Values estimated by a neural network (not first-principles results).

Calculations on the Ta3Si/ZrO2 interface with ML-r2SCAN (remark: a learned potential made the glass) yield a work of separation W_sep without relaxation of 2.90 J/m2.
With ML-r2SCAN+U, we obtain for BaMgV2F8 in Cm, no. 8 an electron effective mass of 0.59 m0.